Rough figures, taken from calculations and perturbed at random.

For a system consisting of crystalline W3Hf on amorphous ZrO2 with 7 O/nm² between them (remark: a learned potential made the glass), the approximate r2SCAN W_sep (unrelaxed) is about 2.51 J m⁻².
Turning to ML phosphorene supported on NbC(100), the approximate r2SCAN+rVV10 W_ad (unrelaxed) amounts to 0.67 J m⁻².
Within the approximate r2SCAN approximation, the W_sep (unrelaxed) for a crystalline IrMo/amorphous Al2O3 stack, interfacial oxygen 2 nm⁻² (remark: a learned potential made the glass) takes the value about 2.17 J m⁻².
In the approximate r2SCAN+rVV10 description of ML ZrS3 supported on Td-WTe2, the W_ad (unrelaxed) is about 0.1 J m⁻².
Note that the approximate r2SCAN W_sep (unrelaxed) for a crystalline MoZn/amorphous Al2O3 stack, interfacial oxygen 2 nm⁻² (remark: a learned potential made the glass) is about 1.69 J m⁻².
If approximate r2SCAN is used for a Cr/amorphous ZrO2 stack (remark: a learned potential made the glass), the resulting W_sep (unrelaxed) is 2.76 J m⁻².
The W_ad (unrelaxed) for ML α-In2Se3 (tetrahedral In down) supported on TiSe2, according to approximate r2SCAN+rVV10, is 0.27 J m⁻².
The approximate r2SCAN value of the W_sep (unrelaxed) for crystalline Nb3TiC4 on amorphous HfO2 with 7 O/nm² between them (remark: a learned potential made the glass) is about 2.9 J m⁻².
Method: approximate r2SCAN; property: W_sep (unrelaxed); structure: a largely disordered CaMo/amorphous Al2O3 stack, interfacial oxygen 2 nm⁻² (remark: a learned potential made the glass); value: 2.75 J m⁻².
Checked the approximate r2SCAN W_sep (unrelaxed) for an Y/amorphous Al2O3 stack (remark: a learned potential made the glass) and got about 4.20 J m⁻².
For ML Bi2Se3 supported on Pt(111), the W_ad (unrelaxed) expected from approximate r2SCAN+rVV10 is about 0.87 J m⁻².
The value we adopt for the approximate r2SCAN W_sep (unrelaxed) of crystalline Mo3WN4 on amorphous HfO2 (remark: a learned potential made the glass) is 2.18 J m⁻².
The approximate r2SCAN+rVV10 number for the W_ad (unrelaxed) of monolayer Bi2Te3 on Pt(110) (remark: the sheet didn't stay whole) is 3.87 J m⁻².
For a system consisting of a largely disordered Ba/amorphous HfSiO4 stack, interfacial oxygen 7 nm⁻² (remark: a learned potential made the glass), the approximate r2SCAN W_sep (unrelaxed) is 2.64 J m⁻².
In the approximate r2SCAN+rVV10 description of ML ZrS2 supported on NiTe2, the W_ad (unrelaxed) is about 0.14 J m⁻².
The approximate r2SCAN+rVV10 data give the W_ad (unrelaxed) for monolayer MoS2 on AuIn2(111) as 0.5 J m⁻².
For a system consisting of a crystalline W3TiN4/amorphous ZrO2 stack, interfacial oxygen 4.5 nm⁻² (remark: a learned potential made the glass), the approximate r2SCAN W_sep (unrelaxed) is about 4.59 J m⁻².
Density functional theory with approximate r2SCAN+rVV10 puts the W_ad (unrelaxed) for ML MoSi2N4 supported on Ti(0001) at 1.06 J m⁻².
